Learned estimates of DFT results

ML-r²SCAN gives ZrH on AlN(000-1) an interfacial energy of 1.42 J/m2.